Estimates for ideal, clean interfaces

P42/mnm GeO2(110) on R3m MoS2(0001) / estimated r2SCAN+rVV10 / ideal work of separation (W_sep) 0.37 J m-2
Cu6Sn5(001) (C2/c) covered by LaMg(100) (Pm-3m) / estimated r2SCAN+rVV10 / ideal work of separation (W_sep) 2.43 J m-2